Machine-learning estimates, not calculations

At the surrogate HSE06 level, the complex formed by a substitutional Li impurity at the In site and interstitial H (Li_In–H_i) in bixbyite indium sesquioxide [Ia-3, no. 206] shows an association energy (positive means attraction) for Li_In^{-1} + H_i^{+1} → (Li_In–H_i)^{0} of 1.19 eV. According to estimated HSE06, the complex formed by a substitutional As impurity at the Zr site and a substitutional Nb impurity at the Zr site (AsZr–NbZr) in zircon (ZrSiO4) has an association energy (positive means attraction) for As_Zr^{-1} + Nb_Zr^{+1} → (As_Zr–Nb_Zr)^{0} of 0.56 eV. According to surrogate HSE06, the complex formed by a substitutional Mg impurity at the Mo site and a substitutional O impurity at the S site (MgMo–OS) in molybdenite (molybdenum(IV) sulfide) [P6_3/mmc, no. 194] has an association energy (positive means attraction) for Mg_Mo^{-1} + O_S^{0} → (Mg_Mo–O_S)^{-1} of 0.74 eV. According to ML-estimated HSE06, the complex formed by a substitutional Cd impurity at the Hf site and an O interstitial (Cd_Hf–O_i) in monoclinic hafnium dioxide (remark: shallow levels aren't counted) has a transition level ε(-2/-4) measured from the VBM of 2.95 eV. According to ML-estimated HSE06, the complex formed by substitutional O and substitutional Pt (OC–PtC) in cubic diamond (carbon) has an association energy (positive means attraction) for EF = Ev + Eg/2 of 4.47 eV. According to ML-estimated HSE06, Cl on O's site next to Cu on Al's site in alpha-Al2O3 [R-3c] has an association energy (positive means attraction) for neutral pair from neutral constituents of 8.08 eV. According to ML-HSE06, Li on Ga's site next to a vacancy of Ga in zinc-blende GaAs [F-43m] has an association energy (positive means attraction) for p-type limit, EF = Ev of 1.08 eV. According to ML-estimated HSE06, B on Zr's site next to interstitial H in monoclinic ZrO2 [P21/c] has an association energy (positive means attraction) for B_Zr^{-1} + H_i^{-1} → (B_Zr–H_i)^{-2} of 1.07 eV. At the ML-predicted r2SCAN level, Mn diffusing interstitially in carborundum [F-43m, no. 216] (3C, q = +3) shows a migration barrier of 3.23 eV. At the ML-predicted HSE06 level, the complex formed by a substitutional Be impurity at the Ga site and a substitutional Mo impurity at the Ga site (BeGa–MoGa) in β-gallia shows an association energy (positive means attraction) for Be_Ga^{-1} + Mo_Ga^{+1} → (Be_Ga–Mo_Ga)^{0} of 0.55 eV. According to ML-estimated HSE06, Al on Hf's site next to a vacancy of Si in HfSiO4 [I41/amd] has an association energy (positive means attraction) for Al_Hf^{0} + Va_Si^{0} → (Al_Hf–Va_Si)^{0} of 1.13 eV. According to ML-estimated HSE06, the complex formed by substitutional Pt and interstitial Cr (Pt_Si–Cr_i) in diamond cubic elemental silicon [Fd-3m, no. 227] (remark: shallow levels aren't counted) has a transition level ε(+1/0) measured from the VBM of 0.36 eV.